Estimated by a model fitted to DFT

At the ML-HSE06 level, substitutional Bi on the Si sublattice paired with N on the C site in 4H-SiC (P63mc) shows a binding energy (attraction positive) for Bi_Si(-1) + N_C(+1) → Bi_Si–N_C(0) of 1.36 eV.